| Compound | Symmetry | Functional | Result |
|---|---|---|---|
| triclinic BaUSi<sub>2</sub>O<sub>8</sub> | P1 | ML-r²SCAN | ion-clamped dielectric constant 3.2 |
| tetragonal MgZn<sub>3</sub>Te<sub>4</sub> | P-4m2 | ML-r²SCAN | optical dielectric constant calculated with r2SCAN 6.9 |